We used a machine-learned model to estimate what the named method would give for every value below; these are not calculations or measurements. Some random noise has been added.

[ML-r2SCAN] The work of separation after relaxation for Sn(100) deposited over 1.3e15 C atoms per square centimetre on Ta-ended TaB2(0001) (aluminium diboride structure) (remark: not checked against measurements) is about 0.9 J/m².
For the neutral-pair binding energy (positive when the pair is more stable than its separate neutral parts) for the nearest-neighbour configuration of substitutional Zn on the Ge site and the Pt interstitial in SiGe, ordered as zinc blende (the real alloy is random), the ML-HSE06 value is 1.8 eV.
The interfacial segregation energy obtained with ML-r2SCAN for a single Cu interstitial placed at the Pt2Ge-on-Si(001) interface (remark: an idealized interface) is about -2.06 eV.
In the ML-HSE06 description of Mn at a site normally held by Ge with substitutional Li on the Ge site as its nearest neighbour in quartz-type GeO2, the pair binding energy (neutral charge states, negative if unbound) is 3.01 eV.
The ML-r2SCAN segregation energy (minimum dopant energy over interface sites minus its energy within the semiconductor) for Ga at a site normally held by Si in the interfacial region of Sc3CoC4 (relaxed from COD 4109719)/SiGe(001) (remark: an idealized interface) is -0.9 eV.
We consider Ir(111)/fluorite-type SrF2(110) with B at a coverage of 1/2 ML between film and substrate (remark: this method failed a lab check: a work of adhesion's change between two substrates), for which the ML-r2SCAN+rVV10 relaxed film-substrate work of separation is about 1.5 J/m².
Checked the ML-HSE06 neutral-state binding energy for an extra Co atom between lattice sites directly beside one S atom in place of a host Si atom in SiGe, ordered as zinc blende (the real alloy is random) and got about 1.18 eV.
Going by ML-r2SCAN+rVV10, the relaxed separation work for the In(101)/ZrO2(111) (baddeleyite structure) interface with a sheet density of 1.1e15 N atoms per cm² (remark: this method failed a lab check: a work of adhesion's change between two substrates) should be 0.5 J/m2.
What does ML-r2SCAN give for the best-site segregation energy of K on Si(001) with a substitutional Sb atom at the interface (remark: an idealized interface)? -1.6 eV.
Based on ML-HSE06, the pairing energy (isolated neutral defects minus neutral pair, positive if bound) for the Si monovacancy as a nearest neighbour of the Se-on-Si substitution in SiGe, ordered as zinc blende (the real alloy is random) is estimated at 2.04 eV.
The work of separation (relaxed separated slabs minus the joined interface, per unit area, with the impurity on its preferred side) obtained with ML-r2SCAN+rVV10 for PdCoO2(01-12) (delafossite structure) covered first with Mg at an areal density of 12.6 nm^-2 and then with Pd(111) (remark: this method has passed no lab check, and failed one on pairs that react) is 3.07 J/m².
Using ML-r2SCAN, we find that the best-site segregation energy for B substituting for Si placed at the Y2In-on-Si(111) interface (remark: an idealized interface) is -0.9 eV.
ML-HSE06 puts the association energy (energy released on pairing, with all species neutral) for zinc-blende CdTe with N occupying one Te site sitting right next to one Cr atom in an interstitial position at 3.0 eV.
ML-r2SCAN predicts the relaxed adhesion energy (work per area to split the interface, minimized over which surface keeps the impurity) for a layer of CoAl(110) on a substrate of WSi-ended W5Si3(110) (W5Si3 structure) with Cl at 4.5 atoms per nm² sandwiched between them (remark: not checked against measurements) to be 0.5 J/m2.
Using ML-HSE06, we find that the neutral-state binding energy for an extra C atom between lattice sites trapped at the V_O defect in HfO2 (P21/c) is 3.42 eV.
The entry for the first-neighbour pair formed by the Te_O substitutional defect and an interstitial F atom in SnO2 records the ML-HSE06 pair stabilization energy (energy saved by combining two neutral defects into a neutral complex) as 2.29 eV.
Checked the ML-r2SCAN relaxed work of adhesion for TaB(111) (CrB structure) covered first with 1.2e15 atoms/cm² of N and then with TiAl(101) (remark: not checked against measurements) and got about 2.15 J/m².
